Neural-network predictions for known or invented materials (not calculations)

## (20-1) BaTeF6 surface (No. 14), from the bulk band edges
ML-r2SCAN meta-GGA results
VBM depth below vacuum: 7.7 eV